These calculated values have been blurred a little, so none is exact

| formula | symmetry | system | method | remark | binding energy (positive if they attract) (between neutral defects) [eV] |
|---|---|---|---|---|---|
| polar orthorhombic HfO2 | Pca21 | nearest-neighbour pair of the O_i defect and F on the O sublattice | approximate HSE06 | the host may rearrange around F_O–O_i(0) | 3.65 |